# Surrogate-model predictions for possibly hypothetical materials (not first-principles results)

the interface between Sn(100) and β-YF3-structured YF3(111) was studied in ML-r²SCAN+rVV10 with HSE06 band edges, where its φ_Bn equals 4.2 eV.
A neutral vacancy on the N sublattice in Ca5Si2N6 (C2/m) (N-rich) was studied in ML-r2SCAN, where its formation energy E_f equals 4.0 eV.
Within ML-r2SCAN, the (211) surface plane of Ti3MgO (Pm-3m) is found to have a surface energy σ of 1.8 J/m2.
Hf3Sb on amorphous SiO2 was studied in ML-r2SCAN (remark: a learned potential made the glass; this method failed a lab check), where its Φ_m,eff equals 4.0 eV.
Within ML-r²SCAN+rVV10, Pd3Sn(111) on Ba2SnO4(001) (remark: this method failed a lab check) is found to have a work of separation of 0.8 J/m2.
SrSbS2Cl (P21/m) was studied in ML-r²SCAN+rVV10, where its predicted band gap equals 1.6 eV.
Within ML-r²SCAN+rVV10, Fm-3m Th(110) on Fm-3m Au(110) (remark: this method failed a lab check) is found to have a work of separation of 3.6 J/m2.
amorphous B10Ti22Zr68 was studied in ML-r2SCAN (remark: a learned potential made the glass; the modulus is about 15% above a fully relaxed glass's), where its elastic modulus equals 75 GPa.
CuSb6Pb2S8O6 (C2) was studied in ML-r²SCAN+rVV10, where its bulk modulus equals 30 GPa.
Ag2GaAlO4 (Pbcn) was studied in ML-r2SCAN, where its m_e* equals 0.4 m₀.
A neutral vacancy on the vanadium sublattice in V3Si (Pm-3n) (V-rich) was studied in ML-r2SCAN, where its formation energy E_f equals 2.5 eV.
Within ML-r²SCAN on a learned potential's paths, S migration by the vacancy mechanism in Nb3S4 (P63/m) (path: the easiest) is found to have a migration energy of 2.2 eV.
Within ML-r²SCAN+rVV10, the (22-1) surface plane of Cs2LaSbS4 (C2) is found to have a surface energy σ of 0.4 J/m2.
K4V4W2O15 (P-1) was studied in ML-r2SCAN, where its enthalpy of formation equals -2.5 eV/atom.
Ba2Ca3Zr3FeBiO14 (I-4) was studied in ML-r2SCAN (remark: without LO-TO splitting), where its highest optical phonon frequency at Γ equals 729 cm^-1.
the InP/In0.25Al0.75As0.6875Sb0.3125 heterojunction, pseudomorphic on In0.875Al0.125As(110) was studied in ML-HSE06 + SOC (remark: this method failed a lab check), where its valence band offset (InP relative to In0.25Al0.75As0.6875Sb0.3125) equals -0.4 eV.
Within ML-r2SCAN, the (110) surface of Ag2LuInS4 (Imma) is found to have an ionization potential of 5.5 eV.
Within ML-RPBE, the (01-15) surface plane of HfPtGa6 (R-3m) is found to have an energy of adsorption of COOH (GGA-RPBE) of -0.8 eV.
Within ML-r²SCAN+rVV10, the (111) surface plane of InTaO3 (Fd-3m) is found to have a work function φ of 4.3 eV.
Within ML-r2SCAN, the (010) surface plane of FePtCu (Imm2) is found to have a work function φ of 4.8 eV.
Within ML-r2SCAN, TaMn2B (I41/amd) is found to have a predicted band gap of 0.0 eV.
the KTaO3/K0.5Ag0.5Ta0.75Sb0.25O3 heterojunction, pseudomorphic on PrScO3(001) was studied in an ML model of a dielectric-dependent hybrid + SOC (remark: this method failed a lab check), where its valence band offset (KTaO3 relative to K0.5Ag0.5Ta0.75Sb0.25O3) equals 0.0 eV.
Within ML-r2SCAN, HfNi2Ga on Si(111), with segregated Cl is found to have an interfacial energy σ of -0.1 J/m2.
Within ML-PBEsol, Hf15Al2N2 (P3m1) is found to have a predicted band gap of 0.0 eV.